Calculated results with some random noise added

Calculations on one W atom in place of a host Hf atom and Sn at a site normally held by Hf on neighbouring sites in monoclinic HfO2 with approximate HSE06 yield an energy lowering upon pairing, Sn_Hf(0) + W_Hf(+2) → Sn_Hf–W_Hf(+2) of 0.27 eV. Calculations on a complex of hafnium at a silicon site and substitutional magnesium on the silicon sublattice in alpha-quartz SiO2 in P3221 with approximate HSE06 (remark: the host may rearrange around Hf_Si–Mg_Si(0); the host may rearrange around Mg_Si(0)) yield a binding energy, neutral complex from neutral partners of 1.81 eV. Calculations on the first-neighbour pair formed by Zn at a site normally held by In and one Hf atom in place of a host In atom in c-In2O3 with approximate HSE06 yield a binding energy (positive if they attract) (Fermi level at the conduction band's bottom) of 0.2 eV. With approximate HSE06, we obtain for a complex of substitutional Ge on the C sublattice and interstitial C in diamond an equilibrium binding energy at mid-gap of 1.69 eV. Calculations on Mg substituting for Zr as a nearest neighbour of the V_O defect in monoclinic ZrO2 with approximate HSE06 yield a binding energy (positive if they attract) (Mg_Zr(-2) + v_O(+1) → Mg_Zr–v_O(-1)) of 0.77 eV. Calculations on Si on the C sublattice immediately neighbouring one S atom in place of a host C atom in 4H-SiC in P63mc with approximate HSE06 yield a complex binding energy for total charge +1 of -0.08 eV. Calculations on C on S's site next to Nb on Mo's site in bulk 2H-MoS2 with approximate HSE06 yield a binding energy (positive if they attract) (between neutral defects) of -0.28 eV. Calculations on Ge on the Ga site next to a Sc atom occupying a Ga site in wurtzite GaN with approximate HSE06 yield a fixed-charge binding energy for Ge_Ga(+1) + Sc_Ga(0) → Ge_Ga–Sc_Ga(+1) of 0.17 eV.